A fitted model's guesses for materials that may not exist

With ML-r2SCAN+rVV10, we obtain for bilayer MgSe2 (remark: this method failed a lab check) a work of separation W_sep of 0.295 J m⁻².
Calculations on bilayer V2Te3 with ML-r2SCAN+rVV10 (remark: this method failed a lab check) yield a work of separation W_sep of 0.343 J m⁻².
With ML-r2SCAN+rVV10, we obtain for bilayer Nb2PS2 (remark: this method failed a lab check) a work of separation W_sep of 0.386 J m⁻².
With ML-r2SCAN+rVV10, we obtain for bilayer FeOI (remark: this method failed a lab check) a work of separation W_sep of 0.258 J m⁻².
With ML-r2SCAN+rVV10, we obtain for bilayer HgAsSe3 (remark: this method failed a lab check) a work of separation W_sep of 0.293 J m⁻².
Calculations on bilayer MnI2 with ML-r2SCAN+rVV10 (remark: this method failed a lab check) yield a work of separation W_sep of 0.198 J m⁻².
With ML-r2SCAN+rVV10, we obtain for bilayer PtTeSe (remark: this method failed a lab check) a work of separation W_sep of 0.387 J m⁻².
Calculations on bilayer BiTe3 with ML-r2SCAN+rVV10 (remark: this method failed a lab check) yield a work of separation W_sep of 0.373 J m⁻².
With ML-r2SCAN+rVV10, we obtain for bilayer VS2Cl2 (remark: this method failed a lab check) a work of separation W_sep of 0.223 J m⁻².
Calculations on bilayer NbReTe4 with ML-r2SCAN+rVV10 (remark: this method failed a lab check) yield a work of separation W_sep of 0.347 J m⁻².
With ML-r2SCAN+rVV10, we obtain for bilayer MnSb2Te4 (remark: this method failed a lab check) a work of separation W_sep of 0.314 J m⁻².
With ML-r2SCAN+rVV10, we obtain for the 1T-Nb2CS2 homobilayer (remark: this method failed a lab check) a work of separation W_sep of 0.393 J m⁻².
With ML-r2SCAN+rVV10, we obtain for bilayer Pd3Pb2Te2 (remark: this method failed a lab check) a work of separation W_sep of 0.572 J m⁻².
With ML-r2SCAN+rVV10, we obtain for bilayer InSiTe (remark: this method failed a lab check) a work of separation W_sep of 0.258 J m⁻².
With ML-r2SCAN+rVV10, we obtain for bilayer TaOsS4 (remark: this method failed a lab check) a work of separation W_sep of 0.362 J m⁻².
Calculations on bilayer HfGeS4 with ML-r2SCAN+rVV10 (remark: this method failed a lab check) yield a work of separation W_sep of 0.278 J m⁻².